Surrogate-model predictions

When an In dopant on an Al site next to an In dopant on an Al site (In$_{Al}$–In$_{Al}$) in sapphire (Al$_{2}$O$_{3}$) is calculated with estimated HSE06 (remark: shallow levels aren't counted), the trap level E$_{t}$ − E$_{v}$ (+1/0) is 0.31 eV.
We ran estimated HSE06 on Sc on Hf's site next to interstitial Fe in HfO2 (Pca21) (remark: shallow levels aren't counted) and found that its trap level E$_{t}$ − E$_{v}$ (+3/+2) is 1.23 eV.
We ran estimated HSE06 on a Ca dopant on a Ga site next to a La dopant on a Ga site (Ca$_{Ga}$–La$_{Ga}$) in GaN (remark: shallow levels aren't counted) and found that its trap level E$_{t}$ − E$_{v}$ (+1/0) is 0.22 eV.
We ran ML-HSE06 on a Te substitutional next to Li in an interstitial position (Te$_{Si}$–Li$_{i}$) in Si (remark: shallow levels aren't counted) and found that its trap level E$_{t}$ − E$_{v}$ (+2/+1) is 0.34 eV.
When a Be dopant on a Si site next to an O dopant on a C site (Be$_{Si}$–O$_{C}$) in 3C-CSi (F-43m) is calculated with surrogate HSE06 (remark: shallow levels aren't counted), the trap level E$_{t}$ − E$_{v}$ (+1/0) is 0.04 eV.
When a Be dopant on a Si site next to a Nb dopant on a Si site (Be$_{Si}$–Nb$_{Si}$) in α-quartz O$_{2}$Si (P3$_{2}$21) is calculated with surrogate HSE06 (remark: shallow levels aren't counted), the trap level E$_{t}$ − E$_{v}$ (+1/0) is 1.26 eV.